Approximate values: calculated results with some random noise added.

With exchange and correlation described by approximate HSE06, the transition level ε(+3/+1) measured from the VBM for a tellurium monovacancy neighboring the hydrogen interstitial (V_Te–H_i) in CdTe is -0.29 eV.
If you need the E_b for (In_Si-Si_i)^0 from In_Si^-1 + Si_i^+1 (positive means attraction) for an indium substitutional neighboring a silicon self-interstitial (In_Si–Si_i) in Si, approximate r²SCAN gives 1.31 eV.
Based on approximate r2SCAN+rVV10 with HSE06 band edges, the Schottky barrier height for holes for Fm-3m NiSi2(111) on P-3m1 Mg3Sb2(0001) (remark: this method failed a lab check: a barrier's change between two metals on one substrate) is estimated at about 0.84 eV.
Within approximate r²SCAN, the energy barrier for migration within the (0 0 1) plane for phosphorus interstitial migration in hexagonal La2O3 (q=-1) comes to about 1.8 eV.
The predicted barrier to long-range migration in three dimensions for Mg migration by the vacancy mechanism in GaSb (F-43m, zinc-blende, on Ga's site, paired with a vacancy of Ga, charge -4) (remark: The guest and the vacancy have formal charges of one sign, so they may repel, and be kept together only by the definition; In r2SCAN a form with the empty site further from the guest, or the host further rearranged, lies up to 0.1 eV below the lowest compact form; The r2SCAN search in 128 sites also met a path whose top is at only about 1.6 eV), using approximate HSE06, is 1.7 eV.
System: nitrogen-site carbon (C_N) in AlN; functional: approximate r²SCAN; transition level ε(0/-1) measured from the VBM: 1.41 eV.
Entry for interstitial O in HfO2 (Pca21): approximate HSE06 metastable transition level ε(0/-1) measured from the VBM = 2.84 eV.
For the E_b for (Mg_In-P_In)^+1 from Mg_In^-1 + P_In^+2 (positive means attraction) for indium-site magnesium neighboring antisite phosphorus on the indium sublattice (Mg_In–P_In) in InP, the approximate HSE06 value is 0.30 eV.
Within the approximate HSE06 approximation, the interface segregation energy E_seg with respect to bulk Si for the Ge/Si(111) heterostructure with an interfacial Ge or Si atom replaced by Pb (1.95×10¹⁴ cm⁻²) takes the value about -0.1 eV.
The approximate PBE0 result for the transition level ε(+6/+1) measured from the VBM of oxygen-site nitrogen neighboring tin-site antimony (N_O–Sb_Sn) in rutile SnO2 (remark: N_O–Sb_Sn(+6) may not be converged; the host may rearrange around N_O–Sb_Sn(+6)) is about 0.89 eV.
The approximate r²SCAN prediction for the change in band offsets (germanium relative to silicon) of the Ge/Si(001) heterostructure with an interfacial Ge or Si atom replaced by Sn (1.69×10¹⁴ cm⁻²) is -0.01 eV.
For a system consisting of arsenic-site tellurium neighboring an aluminum monovacancy (Te_As–V_Al) in AlAs, the approximate r²SCAN E_rel (lowest found at r = 4.71 Å, q = -2, zero at the nearest pair) is 0.93 eV.
Checked the approximate r²SCAN barrier to long-range migration in three dimensions for As migration by the interstitial mechanism in ZnS (F-43m, zinc-blende, charge -1) and got about 0.9 eV.
In the case of a film of cubic Pt (110) on rhombohedral Pt3Te4 (0001), the separation work from approximate r2SCAN+rVV10 is 2.29 J/m^2.
Approximate r²SCAN puts the E_rel (lowest found at r = 5.67 Å, q = +2, zero at the nearest pair) for antisite arsenic on the gallium sublattice neighboring gallium-site boron (As_Ga–B_Ga) in GaAs at about 0.01 eV.
In the case of Pb replacing Ge or Si at the interface between Si0.75Ge0.25 and the Si(001) substrate (1.69×10¹⁴ cm⁻²) (remark: the alloy is an ordered stand-in), the substitutional impurity energy in the bulk of the silicon, referenced to the principal interfacial site from approximate r²SCAN is 0.0 eV.
In the approximate r²SCAN description of silicon-site titanium neighboring the nitrogen interstitial (Ti_Si–N_i) in 4H-SiC (P6_3mc, hexagonal) (remark: Ti_Si–N_i can rearrange into a lower defect), the transition level ε(+2/+1) measured from the VBM is about -0.38 eV.
